Formula, Theory, Minimum atom–atom distance between film and substrate [Å]
MoS₂ (0001) (R3m) with a Cu (100) (Fm3̄m) overlayer, ML-r²SCAN+rVV10, 2.31